# Neural-network predictions for real and hypothetical materials (not first-principles results)

| Compound | Method | Remark | Electron barrier [eV] |
|---|---|---|---|
| Sc3RuC4 on InGaAs2(001) | ML-r²SCAN with HSE06 band edges | this method failed a lab check | -0.31 |
| LaZn$_5$ on top of InGaP$_2$ (001) | ML-r²SCAN with HSE06 band edges | this method failed a lab check | 0.54 |
| AuCu$_3$ on top of c-BN (001) | ML-r²SCAN with HSE06 band edges | this method failed a lab check | 3.48 |
| Ti$_2$Ga on top of 6H-SiC (000$\bar{1}$) | ML-r²SCAN with HSE06 band edges | this method failed a lab check | 0.66 |
| YAu on top of diamond (100) | ML-r²SCAN with HSE06 band edges | this method failed a lab check | 4.48 |
| CuAl$_2$ on top of 6H-SiC (0001) | ML-r²SCAN with HSE06 band edges | this method failed a lab check | 1.18 |
| NiSb$_2$ on top of AlGaN$_2$ (0001) | ML-r²SCAN with HSE06 band edges | this method failed a lab check | 1.60 |
| Ta$_3$B$_4$ on top of GaN (000$\bar{1}$) | ML-r²SCAN with HSE06 band edges | this method failed a lab check | 0.55 |
| HfSn on top of c-BN (001) | ML-r²SCAN with HSE06 band edges | this method failed a lab check | 3.09 |
| Mo$_2$N on top of diamond (100) | ML-r²SCAN with HSE06 band edges | this method failed a lab check | 4.32 |
| WIr$_3$ on top of InP (110) | ML-r²SCAN with HSE06 band edges | this method failed a lab check | 0.24 |
| IrGa on top of Si (111), with Pt segregation | ML-r²SCAN with HSE06 band edges | this method failed a lab check | 0.72 |
| Lu on top of AlN (000$\bar{1}$) | ML-r²SCAN with HSE06 band edges | this method failed a lab check | 1.58 |
| ZrB2 on Ga2AsSb(001) | ML-r²SCAN with HSE06 band edges | this method failed a lab check | 0.13 |
| Pd$_5$B$_2$ on top of c-BN (110) | ML-r²SCAN with HSE06 band edges | this method failed a lab check | 2.55 |
| YAu on GaSb(001) | ML-r²SCAN with HSE06 band edges | this method failed a lab check | 0.10 |
| Ti$_2$In$_5$ on top of SiGe (110) | ML-r²SCAN with HSE06 band edges | this method failed a lab check | 0.66 |
| ZrGe on top of GaN (0001) | ML-r²SCAN with HSE06 band edges | this method failed a lab check | 0.92 |
| AuCu$_3$ on top of Si (110), with Be segregation | ML-r²SCAN with HSE06 band edges | this method failed a lab check | 0.63 |
| TaRh$_3$ on top of AlGaAs$_2$ (110) | ML-r²SCAN with HSE06 band edges | this method failed a lab check | 0.85 |
| Y on top of CdZnTe$_2$ (110) | ML-r²SCAN with HSE06 band edges | this method failed a lab check | 0.14 |
| Ti3Pt on O-terminated diamond(110) | ML-r²SCAN with HSE06 band edges | this method failed a lab check | 3.02 |
| HfGe2 on InAs(110) | ML-r²SCAN with HSE06 band edges | this method failed a lab check | -0.47 |
| LaZn$_4$ on top of Si (100), with Sb segregation | ML-r²SCAN with HSE06 band edges | this method failed a lab check | 0.27 |
| V$_2$AlC on top of Si (100) | ML-r²SCAN with HSE06 band edges | this method failed a lab check | 0.41 |
| RhTe on top of Ga$_2$AsSb (110) | ML-r²SCAN with HSE06 band edges | this method failed a lab check | 0.22 |
| YZn$_{12}$ on top of CdZnTe$_2$ (001) | ML-r²SCAN with HSE06 band edges | this method failed a lab check | 0.48 |
| GdSi$_2$ on top of H-terminated diamond (100) | ML-r²SCAN with HSE06 band edges | this method failed a lab check; 4f levels left out | 3.89 |
| V on top of F-terminated diamond (100) | ML-r²SCAN with HSE06 band edges | this method failed a lab check | 0.90 |
| Ir2Si on Ge(001) | ML-r²SCAN with HSE06 band edges | this method failed a lab check | 0.65 |
| RuAl on top of β-Ga$_2$O$_3$ (100) | ML-r²SCAN with HSE06 band edges | this method failed a lab check | 0.19 |
| Ti$_2$Pd on top of AlGaSb$_2$ (001) | ML-r²SCAN with HSE06 band edges | this method failed a lab check | 0.45 |